Q: What does ML-r2SCAN meta-GGA give for SrCrF6 in R-3m?
A: The elastic constant C13 is 43 GPa.